magnesium nickel platinum oxide (Mg4NiPt4O12) (#166) by ML-r2SCAN+U shifted to the HSE06 gap → predicted energy difference ΔE (absorption onset minus band gap) 0.31 eV